{"compound": "Hf2Ni/InAs(100) metal-semiconductor junction", "method": "ML-r2SCAN", "areal energy density of the interface [J/m2]": -0.1}
{"compound": "BaSn0.5Ge0.5O3/LaScO3, coherently strained to (001)-oriented Ba0.5Pb0.5SnO3", "method": "an ML model of a dielectric-dependent hybrid + SOC", "remark": "this method failed a lab check", "conduction band offset Ec(LaScO3) − Ec(BaSn0.5Ge0.5O3) [eV]": 3.9}
{"compound": "La2O3", "space_group": "R-3c, #167", "method": "ML-r2SCAN+U", "predicted band gap Eg [eV]": 4.2}
{"compound": "ZrCr2Sn", "space_group": "Pmma", "method": "ML-r2SCAN", "formation energy per atom [eV per atom]": -0.1}
{"compound": "orthorhombic PtGe(101)/cubic BaZrO3(100) stack", "method": "ML-r2SCAN+rVV10", "remark": "this method failed a lab check", "interfacial work of separation [J/m2]": 1.3}
{"compound": "Nb2V3Sn3W3", "space_group": "C2/m", "method": "ML-r2SCAN", "bulk modulus K [GPa]": 171}
{"compound": "K3Ce2NCl10", "space_group": "I4/mmm", "method": "ML-r2SCAN+rVV10", "hole effective mass [m0]": 13}
{"compound": "LaSc0.75In0.25O3/CaSn0.5Ge0.5O3, coherently strained to (001)-oriented Ba0.5Pb0.5Zr0.5Ge0.5O3", "method": "an ML model of a dielectric-dependent hybrid + SOC", "remark": "this method failed a lab check", "conduction band offset Ec(CaSn0.5Ge0.5O3) − Ec(LaSc0.75In0.25O3) [eV]": -2.9}
{"compound": "Si3Sn6Mo6Se4S20", "space_group": "P-1, #2", "method": "ML-r2SCAN+rVV10", "electron band mass [m0]": 1.2}
{"compound": "a-Al2O3 with a largely disordered AlTl metal gate", "method": "ML-r2SCAN", "remark": "a learned potential made the glass; this method failed a lab check", "metal gate effective work function [eV]": 3.6}
{"compound": "Sc5InIr2Pd6Pt2", "space_group": "Immm", "method": "ML-r2SCAN", "rigidity modulus [GPa]": 59}
{"compound": "amorphous Ti44Si36Hf20 oxide", "method": "ML-r2SCAN+rVV10", "remark": "a learned potential made the glass", "mass density ρm [g/cm^3]": 4.3}